Neural-network predictions for possibly hypothetical materials.

Nb₃Al₄IrOs₈ (P1), (010) slab
functional: ML-DFT (r2SCAN)
surface energy σ: 2.80 J/m2

Pb4Sn11MoTe16 (Cm), (20-1) surface
functional: ML-r²SCAN+rVV10
surface energy σ: 0.34 J/m2

Ca₄LaPd₅ (P4/mmm), (110) slab
functional: ML-DFT (r2SCAN)
surface energy σ: 0.78 J/m2

Co₂AlC (P4/mmm), (110) slab
functional: ML-DFT (r2SCAN)
surface energy σ: 1.57 J/m2

Ba₆SiTe₅ (C2/m), (112̄) slab
functional: ML-DFT (r2SCAN)
surface energy σ: 0.31 J/m2

BaAg₂GeTeS₃ (Cm), (001) slab
functional: ML-DFT (r2SCAN)
surface energy σ: 0.35 J/m2

Ca₃Y₂In₄Au₆ (Pm), (010) slab
functional: ML-DFT (r2SCAN)
surface energy σ: 1.00 J/m2

ZnBeTe₂ (P4̄m2), (100) slab
functional: ML-DFT (r2SCAN)
surface energy σ: 0.35 J/m2

SiO₂ (Pm3̄m), (310) slab
functional: ML-DFT (r2SCAN)
surface energy σ: 1.13 J/m2

C₆H₁₂CaMnO₁₂ (C2/c), (110) slab
functional: ML-r²SCAN+U
surface energy σ: 0.28 J/m2

Ag₃AlSeS (P2₁), (010) slab
functional: ML-r²SCAN+rVV10
surface energy σ: 0.54 J/m2

Hf₂WO (P4/nmm), (001) slab
functional: ML-DFT (r2SCAN)
surface energy σ: 1.43 J/m2

ZnTi4Pt3 (P63/mmc), (0001) surface
functional: ML-DFT (r2SCAN)
surface energy σ: 1.71 J/m2

FeCoGe₄ (I422), (211) slab
functional: ML-DFT-PBEsol
surface energy σ: 1.19 J/m2

Ti₅CrN₄ (P6₃/mmc), (101̄7) slab
functional: ML-DFT (r2SCAN)
surface energy σ: 2.14 J/m2

Si4OV4 (Pmc21), (100) surface
functional: ML-DFT (r2SCAN)
surface energy σ: 1.82 J/m2